A fitted model's guesses for materials that may not exist (not first-principles results)

1. Sc₄VNi₄SeO₁₄ (101) surface (P1), from the bulk band edges: ML-DFT-HSE06 ionization potential 5.75 eV
2. NaSr₂(SO₄)(SeO₄)(OH) (P3₁21), (011̄2)-oriented surface, from the bulk band edges: ML-DFT-r2SCAN ionization potential 7.00 eV
3. MgCdNi2O4 (I-42m), (102) surface, from the bulk band edges: ML-DFT-HSE06 ionization potential 5.96 eV
4. NaBaBO₃ (100) surface (P2₁/c), from the bulk band edges: ML-DFT-HSE06 ionization potential 5.89 eV
5. Ba₃Nb₂O₈ (011̄2) surface (R3̄m), from the bulk band edges: ML-DFT-r2SCAN ionization potential 6.11 eV
6. Ba₂ZnBiAs (101̄) surface (P2₁/m), from the bulk band edges: ML-DFT-HSE06 ionization potential 3.25 eV
7. PbAl₂O₄ (001) surface (Pnma), from the bulk band edges: ML-DFT-r2SCAN ionization potential 5.55 eV
8. AlNbO₄ (101) surface (C2/m), from the bulk band edges: ML-DFT-HSE06 ionization potential 8.24 eV
9. BaMn₃S₄ (010) surface (Ama2), from the bulk band edges: ML-DFT-HSE06 ionization potential 5.94 eV
10. scheelite LaNbO₄ (001) surface, from the bulk band edges: ML-DFT-HSE06 ionization potential 8.08 eV
11. LiGe₂B (101) surface (P4₂/nmc), from the bulk band edges: ML-DFT-HSE06 ionization potential 4.09 eV
12. CsBaPaS₄ (110) surface (I4mm), from the bulk band edges: ML-r2SCAN+rVV10 ionization potential 5.35 eV
13. Y₂O₃ (101) surface (C2/m), from the bulk band edges: ML-DFT-r2SCAN ionization potential 6.26 eV
14. Li₃NpV₂S₆ (101̄) surface (C2/m), from the bulk band edges: ML-r2SCAN+rVV10 ionization potential 4.79 eV
15. Ag₂ZrF₆ (010) surface (P2₁/c), from the bulk band edges: ML-DFT-r2SCAN ionization potential 7.14 eV
16. Na₄MgMn₂CuF₁₂ (11̄0) surface (P1̄), from the bulk band edges: ML-DFT-HSE06 ionization potential 6.34 eV
17. BaLa₂O₄ (001) surface (P2₁), from the bulk band edges: ML-DFT-HSE06 ionization potential 4.91 eV
18. spinel Tm₂MgSe₄ (100) surface, from the bulk band edges: ML-r2SCAN+rVV10 (remark: 4f levels left out) ionization potential 6.02 eV
19. MnGe(CO₃)₂ (0001) surface (R3̄), from the bulk band edges: ML-r2SCAN+U ionization potential 5.44 eV
20. Sr₄NiO₅ (123) surface (I4̄), from the bulk band edges: ML-DFT-HSE06 ionization potential 4.19 eV
21. AgSiF5 (C2/c), (11-1) surface, from the bulk band edges: ML-DFT-HSE06 ionization potential 8.63 eV
22. CaB₂S₄ (101̄4) surface (R3̄), from the bulk band edges: ML-DFT-HSE06 ionization potential 7.25 eV
23. MnSb₄SeS₆ (001) surface (C2/m), from the bulk band edges: ML-DFT-HSE06 ionization potential 5.43 eV
24. HoMoB₄ (041) surface (Pbam), from the bulk band edges: ML-DFT-HSE06 (remark: 4f levels left out) ionization potential 4.36 eV